Estimates, from a fitted model

# ML-estimated C_11 [GPa]; ML-estimated compression modulus [gigapascals]; ML-estimated thermal conductivity [W/(m K)]
aluminium monosulfide (AlS) 130 32 12
Co2YB2N 350 210 22
Gd2GePd3O11 270 160 4.5
Cu2.9492Al0.9088Fe0.0142Be0.1278 150 130 69
ZnCl 37 18 2.8
V0.09Nb0.91 240 170 28
ordered K0.5Cs0.5Cl 38 17 1.4
Al0.3Sn0.7 80 54 29